Estimated by a model fitted to DFT

ML-predicted HSE06 gives Na on Ga's site next to P on Ga's site in wurtzite GaN a binding energy (positive if they attract) (Na_Ga(-1) + P_Ga(+2) → Na_Ga–P_Ga(+1)) of 1.58 eV.